{"formula": "Pm-3m Cu3Au(100) on P4/mmm TiAl(110)", "xc": "ML-r²SCAN+rVV10", "remark": "this method failed a lab check", "work of separation [J/m²]": 3.6}
{"formula": "PtCuPd3", "sg": "#15", "xc": "ML-r2SCAN", "plasma frequency [eV]": 4.0}
{"formula": "Au10Ag3Ga4Al6", "sg": "#12", "xc": "ML-r2SCAN", "shear modulus [GPa]": 27}
{"formula": "Ba3Mg3Bi8", "sg": "Immm", "xc": "ML-r2SCAN", "predicted band gap [eV]": 0.0}
{"formula": "amorphous Al60Ag40 oxynitride with 32% N", "xc": "ML-r2SCAN", "remark": "a learned potential made the glass", "formation energy [eV/atom]": -1.9}
{"formula": "BiCoLi2", "sg": "#12", "xc": "ML-HSE06", "predicted band gap [eV]": 0.0}
{"formula": "InGaAs (In fraction 0.4375)/AlSb heterojunction on In0.75Al0.25As(001)", "xc": "ML-HSE06+SOC", "remark": "this method failed a lab check", "hole barrier from the first layer into the second [eV]": -0.2}
{"formula": "CdSe(10-10) covered by C49-TiSi2", "xc": "ML-r2SCAN", "interface energy [J/m²]": 0.5}
{"formula": "Ce2Nd2O7", "sg": "Cmcm", "case": "(101) surface, from the bulk band edges", "xc": "ML-HSE06", "remark": "4f levels left out", "ionization potential [eV]": 6.8}
{"formula": "WMg2CaN4", "sg": "#31", "case": "(010) surface", "xc": "ML-r2SCAN", "ionization potential [eV]": 4.5}
{"formula": "Ba2Zr2SbPbO9", "sg": "R3", "xc": "ML-r2SCAN", "mean electron effective mass [electron masses]": 1.0}
{"formula": "In4Ca", "sg": "#12", "xc": "ML-r2SCAN", "predicted band gap [eV]": 0.0}
{"formula": "hexagonal Hf5Al3N(0001) on a tetragonal CuInSe2(101) substrate", "xc": "ML-r²SCAN+rVV10", "remark": "this method failed a lab check", "work of separation [J/m²]": 2.7}
{"formula": "PtCsRbC2", "sg": "#156", "xc": "ML-r2SCAN", "formation energy [eV per atom]": -0.1}
{"formula": "bilayer CrBr3 (space group 12)", "xc": "ML-r²SCAN+rVV10", "remark": "this method failed a lab check", "work of separation [J/m²]": 0.20}
{"formula": "Hf3P4", "sg": "#1", "xc": "ML-r²SCAN+rVV10", "plasma frequency [eV]": 1.8}